Estimates for ideal, clean interfaces

| Compound | Functional | Remark | Work of separation W_sep [J m-2] |
|---|---|---|---|
| hexagonal Co(0001) grown on tetragonal Ba₂TiSi₂O₈(100) | ML-predicted r²SCAN+rVV10 | this method failed a lab check: work of separation | 0.8 |